# Neural-network predictions for materials that may not exist (not calculations)

When an oxygen vacancy defect in tetragonal NbGaCa2O6 (space group I4/m) is calculated with ML-HSE06 (remark: further charges may be stable), the (0/-) acceptor level above the valence band is 4.3 eV.

We ran ML-HSE06 on a magnesium substitutional on gallium in rhombohedral gallium oxide (space group R-3c) (remark: further charges may be stable) and found that its (0/-) acceptor level above the valence band is 0.6 eV.

We ran ML-HSE06 on a chlorine substitutional on oxygen in orthorhombic zinc gallate (space group Imma) (remark: further charges may be stable) and found that its (0/-) acceptor level above the valence band is 3.7 eV.

When a silver vacancy defect in cubic Ag7PO6 (space group P2_13) is calculated with ML-r²SCAN with HSE06 band edges (remark: further charges may be stable), the (0/-) acceptor level above the valence band is 0.4 eV.

We ran ML-DD-RSH-CAM on an iridium substitutional on aluminum in rhombohedral AlZnAsSe (space group R3m) (remark: further charges may be stable) and found that its (0/-) acceptor level above the valence band is 1.8 eV.

We ran ML-r²SCAN+rVV10 with HSE06 band edges on interstitial H in Te2SeO7 (space group Pmn21) (remark: further charges may be stable) and found that its (0/-) acceptor level above the valence band is 2.4 eV.

When a fluorine substitutional on oxygen in orthorhombic yttrium tungstate (space group Pbcn) is calculated with ML-r²SCAN with HSE06 band edges (remark: further charges may be stable), the (0/-) acceptor level above the valence band is 5.4 eV.

When a calcium substitutional on yttrium in monoclinic CuYSe2 (space group C2/m) is calculated with ML-DD-RSH-CAM (remark: further charges may be stable), the (0/-) acceptor level above the valence band is 0.1 eV.